crystal & symmetry & case & theory & remark & result \\
\hline
NpDyCe$_{2}$S$_{6}$ & C2 & - & ML-r²SCAN & 4f levels left out & estimated band gap 0.54 eV \\
Ni & - & dilute Rh impurity & ML-r²SCAN & - & solution energy E$_{sol}$ (elemental solute reference) 0.18 eV \\
Sn$_{2}$TlRbBr$_{6}$ & R3 & - & ML-r2SCAN+rVV10 & - & m$_{h}$* 0.53 m_e \\
ordered Si$_{0.3}$Sn$_{0.25}$Ge$_{0.45}$Te & Pmn2$_{1}$ & - & ML-r2SCAN+rVV10 & - & m$_{h}$* 0.279 m_e \\